crystal & space group & case & theory & remark & result \\
\hline
Cu$_{3}$Au(111)/MgAl$_{2}$O$_{4}$(001) & - & - & ML-r2SCAN+rVV10 & this method failed a lab check & work of separation W$_{sep}$ 0.71 J/m^2 \\
intermetallic TiPt$_{3}$ & Pm$\bar{3}$m & - & ML-DFT (r2SCAN) & - & free-carrier plasma frequency 2.43 eV \\
Y$_{5}$Si$_{3}$/diamond(111) metal-semiconductor junction & - & - & ML-DFT (r2SCAN) & - & interfacial energy σ 2.92 J/m^2 \\
amorphous Fe75In14B11 & - & - & ML-DFT (r2SCAN) & a learned potential made the glass & E$_{form}$ 0.15 eV per atom \\
ScSbSe$_{3}$ & R3m & Rb interstitial defect (Rb$_\text{i}$) & an ML model of the study of a defect (r2SCAN+rVV10, against HSE06's band edges) & further charges may be stable & E$_{f}$(defect) at E$_{F}$ = (E$_{V}$ + E$_{C}$)/2 for the most favorable chemical potentials 3.62 eV \\
intermetallic NaBaBi & P$\bar{6}$2m & temperature: 300 & ML-r2SCAN+rVV10 & - & average LTC at 300 K excluding isotope scattering, from r2SCAN Boltzmann transport calculations 1.71 W/(m·K) \\
glassy Al2O3-La2O3-HfO2-TiO2 (25.6 mol% HfO2, 24.1 mol% TiO2 and 15 mol% La2O3, balance Al2O3) & - & - & ML-r2SCAN with HSE06's shift & a learned potential made the glass; this method failed a lab check & estimated optical band gap E$_{g}$ from the Tauc plot 4.55 eV \\
RbTi(SeO$_{4}$)$_{2}$ & P$\bar{3}$ & - & ML-r2SCAN+U & - & hole effective mass m$_{p}$* 17.9 m_e \\
Cs$_{8}$Ni$_{3}$BeTi$_{4}$O$_{16}$ & C2 & - & ML-DD-RSH-CAM with spin-orbit coupling & - & estimated bandgap 6.32 eV \\
intermetallic Zr$_{2}$NbPt(311) surface & Ama2 & - & an ML model of the study of adsorption in HSE06+D4 (starting from r2SCAN+rVV10's structures) & - & adsorption energy E$_{ads}$ of CO calculated using HSE06 with the D4 dispersion correction -3.43 eV \\
SiO$_{2}$ (silica) & C222$_{1}$ & P substitutional on Si (P$_\text{Si}$) & ML-hybrid DFT (HSE06) & further charges may be stable & transition level ε(+1/0) measured from the VBM 5.85 eV \\
lanthanum oxide (La$_{3}$O) & C2/m & - & ML-DFT (r2SCAN) & - & free-carrier plasma frequency 2.68 eV \\
C$_{9}$H$_{9}$NO$_{3}$ & P$\bar{1}$ & - & ML-r2SCAN+rVV10 & without LO-TO splitting & highest-frequency Γ mode without LO–TO splitting 3246 1/cm \\
LaIr3Ni & Pm-3m & (110) surface & ML-DFT (r2SCAN) & - & work function φ 3.94 eV \\
fergusonite dysprosium niobate(010) surface & - & - & ML-RPBE & - & ΔE_H (RPBE) 1.34 eV \\
Y$_{4}$SiSbRh$_{2}$ & Amm2 & - & ML-r2SCAN+rVV10 & - & free-carrier plasma frequency 2.73 eV \\